In place of calculations or measurements, all entries below give a machine-learned model's estimate of what the named method would yield. Some random noise has been added.

With ML-predicted r2SCAN, the interfacial segregation energy for an interstitial Ta atom placed at the alpha-FeSi2-on-Si(001) interface (remark: an idealized interface) is about -2.13 eV.
With ML-predicted HSE06, the pair binding energy for the 1NN complex of a single Cl atom replacing O with the Sc-on-Ce substitution in fluorite CeO2 (remark: all defects neutral) is about 1.71 eV.
Modelling W(110) on ZrO2(101) (tetragonal zirconia structure) with 1/2 ML of H trapped beneath the film (remark: this method failed a lab check: a work of adhesion's change between two substrates) with ML-predicted r2SCAN+rVV10, one finds that the work of separation is 1.3 J/m2.
The segregation energy per dopant atom obtained with ML-predicted r2SCAN for Zn on the Si sublattice at the interface between Cr3Si and Si(001) (remark: an idealized interface) is -2.6 eV.
With ML-predicted HSE06, the total binding energy (neutral cluster relative to all its separate neutral parts, positive if bound) for a dopant-vacancy complex of composition CSiV in Ge is 0.0 eV.
